Estimated by a model fitted to DFT

{"formula": "NbGa3(001) on a Cu2ZnSnS4(001) substrate", "xc": "ML-estimated r2SCAN+rVV10", "remark": "this method failed a lab check: work of separation", "interface separation energy [J/m^2]": 2}
{"formula": "Co2FeAl(110) on an AuZn(100) substrate", "xc": "ML-estimated r2SCAN+rVV10", "interface separation energy [J/m^2]": 3.1}
{"formula": "PrMg2(100) on a Ti2C(100) substrate", "xc": "ML-estimated r2SCAN+rVV10", "interface separation energy [J/m^2]": 2.4}
{"formula": "CsBr(110) on a CsAuCl3(112) substrate", "xc": "ML-estimated r2SCAN+rVV10", "interface separation energy [J/m^2]": 0.2}
{"formula": "Cmcm Zr3AlN(010) on P4/mmm FePd(101)", "xc": "ML-estimated r2SCAN+rVV10", "interface separation energy [J/m^2]": 4.1}
{"formula": "Mo3Al2C(110) on a Na(110) substrate", "xc": "ML-estimated r2SCAN+rVV10", "interface separation energy [J/m^2]": 1.3}
{"formula": "YNi2(110) on a TaAs2(20-1) substrate", "xc": "ML-estimated r2SCAN+rVV10", "interface separation energy [J/m^2]": 3.2}
{"formula": "Nb3B4(001) on a MgSb2O6(001) substrate", "xc": "ML-estimated r2SCAN+rVV10", "remark": "this method failed a lab check: work of separation", "interface separation energy [J/m^2]": 4.8}
{"formula": "Li3N(10-10) on a cubic PbTiO3(110) substrate", "xc": "ML-estimated r2SCAN+rVV10", "interface separation energy [J/m^2]": 1.8}
{"formula": "BaNb7O9(001) on a ScAl3(111) substrate", "xc": "ML-estimated r2SCAN+rVV10", "interface separation energy [J/m^2]": 1.3}
{"formula": "WB(001) on an Ag2F(10-10) substrate", "xc": "ML-estimated r2SCAN+rVV10", "interface separation energy [J/m^2]": 2.1}
{"formula": "Pm-3n Nb3Pt(110) on P63/mmc Mo2GaC(0001)", "xc": "ML-estimated r2SCAN+rVV10", "interface separation energy [J/m^2]": 5}
{"formula": "WC(10-10) on a ZnO(10-10) substrate", "xc": "ML-estimated r2SCAN+rVV10", "remark": "this method failed a lab check: work of separation", "interface separation energy [J/m^2]": 1.5}
{"formula": "Hf5Te4(110) on a HfIr3(110) substrate", "xc": "ML-estimated r2SCAN+rVV10", "interface separation energy [J/m^2]": 3.2}
{"formula": "Pm-3m MgAu(110) on Im-3m V(110)", "xc": "ML-estimated r2SCAN+rVV10", "interface separation energy [J/m^2]": 3}
{"formula": "Rh(100) on a NbGe2(0001) substrate", "xc": "ML-estimated r2SCAN+rVV10", "interface separation energy [J/m^2]": 4.7}
{"formula": "Ni2Ge(001) on a cubic GaN(110) substrate", "xc": "ML-estimated r2SCAN+rVV10", "remark": "this method failed a lab check: work of separation", "interface separation energy [J/m^2]": 2.3}
{"formula": "K3Sb(0001) on a cubic CdS(110) substrate", "xc": "ML-estimated r2SCAN+rVV10", "interface separation energy [J/m^2]": 0.4}
{"formula": "ZrSe3(001) on a KrF2(101) substrate", "xc": "ML-estimated r2SCAN+rVV10", "interface separation energy [J/m^2]": 0.2}
{"formula": "P6/mmm AlB2(10-11) on P6/mmm NbB2(0001)", "xc": "ML-estimated r2SCAN+rVV10", "interface separation energy [J/m^2]": 4.7}
{"formula": "Nb(111) on an AgScSe2(10-12) substrate", "xc": "ML-estimated r2SCAN+rVV10", "remark": "this method failed a lab check: work of separation", "interface separation energy [J/m^2]": 2.3}
{"formula": "Mo(100) on a BaMg2As2(10-11) substrate", "xc": "ML-estimated r2SCAN+rVV10", "remark": "this method failed a lab check: work of separation", "interface separation energy [J/m^2]": 1.6}
{"formula": "Mg2Si(111) on a RbSmSe2(0001) substrate", "xc": "ML-estimated r2SCAN+rVV10", "interface separation energy [J/m^2]": 0.2}
{"formula": "Pm-3m TiIr3(100) on Pm-3m LaPd3(100)", "xc": "ML-estimated r2SCAN+rVV10", "interface separation energy [J/m^2]": 4.5}
{"formula": "P6/mmm NdGa2(0001) on Pm-3n Nb3Au(111)", "xc": "ML-estimated r2SCAN+rVV10", "interface separation energy [J/m^2]": 3.5}
{"formula": "As(0001) on an IrSi(010) substrate", "xc": "ML-estimated r2SCAN+rVV10", "interface separation energy [J/m^2]": 1.5}
{"formula": "InTe(100) on a ZrN(100) substrate", "xc": "ML-estimated r2SCAN+rVV10", "interface separation energy [J/m^2]": 1.2}
{"formula": "Pd3Sn(110) on a KI(110) substrate", "xc": "ML-estimated r2SCAN+rVV10", "remark": "this method failed a lab check: work of separation", "interface separation energy [J/m^2]": 0.9}
{"formula": "Pb(111) on TeO2(101) (paratellurite structure)", "xc": "ML-estimated r2SCAN+rVV10", "remark": "this method failed a lab check: a work of adhesion's change between two substrates", "work of interfacial separation per unit area [J/m^2]": 0.4}
{"formula": "P4/nmm BaHI(001) on Fm-3m BaSe(100)", "xc": "ML-estimated r2SCAN+rVV10", "interface separation energy [J/m^2]": 0.3}
{"formula": "I41/a CaZnF4(112) on R-3m RbLaO2(0001)", "xc": "ML-estimated r2SCAN+rVV10", "interface separation energy [J/m^2]": 0.4}
{"formula": "Fe3Al2Si4(021) on a ZnGeAs2(110) substrate", "xc": "ML-estimated r2SCAN+rVV10", "remark": "this method failed a lab check: work of separation", "interface separation energy [J/m^2]": 1.7}